formula & symmetry & method & smallest principal value of unscreened ħω_p [eV] \\
\hline
AuRh₂Te₆ & P3̄1m & ML-r²SCAN+rVV10 & 3.4 \\